# Predictions of a model fitted to DFT for known or invented materials (not simulated directly)

1. bilayer Lu2Se3: ML-r²SCAN+rVV10 (remark: this method failed a lab check) work of separation 0.288 J/m²
2. two-layer TcO3F: ML-r²SCAN+rVV10 (remark: this method failed a lab check) work of separation 0.277 J/m²
3. bilayer Sr3Cr2O5Br2: ML-r²SCAN+rVV10 (remark: this method failed a lab check) work of separation 0.338 J/m²
4. bilayer AcOBr: ML-r²SCAN+rVV10 (remark: this method failed a lab check) work of separation 0.345 J/m²